Estimates for ideal, clean interfaces

| Formula | Method | Remark | Work of separation [J/m2] |
|---|---|---|---|
| AlF3(11-20)/AlAs(110) stack | ML-predicted r2SCAN+rVV10 | - | 0.8 |
| NiAl(110)/PtSn(10-10) stack | ML-predicted r2SCAN+rVV10 | - | 2.1 |
| SrMg(100)/FeAl3Si2(001) stack | ML-predicted r2SCAN+rVV10 | - | 2.6 |
| ZnP2(001)/CaZnF4(001) stack | ML-predicted r2SCAN+rVV10 | - | 0.6 |
| W(110) on YB6(111) (calcium hexaboride structure) | ML-predicted r2SCAN+rVV10 | this method has passed no lab check, and failed one on pairs that react | 3.8 |
| P-6m2 WN(10-12) on F-43m BP(100) | ML-predicted r2SCAN+rVV10 | this method failed a lab check: work of separation | 4 |
| P21/c MoO2(10-1) on Pbcm TlF(100) | ML-predicted r2SCAN+rVV10 | this method failed a lab check: work of separation | 0.4 |
| ThSe(100)/Ge(111) stack | ML-predicted r2SCAN+rVV10 | this method failed a lab check: work of separation | 1.6 |
| RuAl(100)/V3Ge(100) stack | ML-predicted r2SCAN+rVV10 | - | 6 |
| PaIr3(111)/Pd2Si(11-21) stack | ML-predicted r2SCAN+rVV10 | - | 3.7 |
| W(110) deposited on ZnF2(100) | ML-predicted r2SCAN+rVV10 | this method has passed no lab check, and failed one on pairs that react | 1.6 |
| TaO2(110)/HfSi2(010) stack | ML-predicted r2SCAN+rVV10 | - | 2.3 |